However they are worded, all statements below give machine-learned estimates of the named method's results, not calculations or measurements. Some random noise has been added.

ML-predicted DFT-HSE06 puts the E_bind (neutral defects, isolated defects minus complex) for a Co–S defect pair (Co_i–S_i) in CuAu-I ordered In0.5Ga0.5As (ordered mixed crystal) at 0.94 eV.
The ML-predicted DFT-HSE06 association energy (neutral pair from neutral constituents, isolated defects minus complex) for a nearest-neighbor C$_{i}$–Ni$_{i}$ pair in diamond (C) is 5.4 eV.
In the ML-predicted DFT-HSE06 description of F on O's site next to interstitial C in monoclinic ZrO2 (P21/c), the pairing energy (positive if bound) for neutral pair from neutral constituents is 1.83 eV.
Based on ML-predicted DFT-HSE06, the binding energy (positive if they attract) (between neutral defects) for the (P_O + F_O) complex in alpha-Al2O3 (R-3c, No. 167) is estimated at 5.26 eV.
ML-predicted DFT-HSE06 | a lithium–aluminum defect pair (Li(Ga)–Alᵢ) in wurtzite GaN (P6₃mc, No. 186) | binding energy E_b (positive means attraction) for neutral defects | 7.43 eV
Note on Pt in an interstitial position next to Mo in an interstitial position in monoclinic zirconia: complex binding energy (energy cost of separating the pair) for neutral pair from neutral constituents with ML-predicted DFT-HSE06 is 0.2 eV.
The ML-predicted DFT-HSE06 functional places the pairing energy (isolated defects minus complex) for neutral pair from neutral constituents for a tellurium dopant on an oxygen site adjacent to a molybdenum interstitial (Te<sub>O</sub>–Mo<sub>i</sub>) in m-HfO<sub>2</sub> at about 0.30 eV.
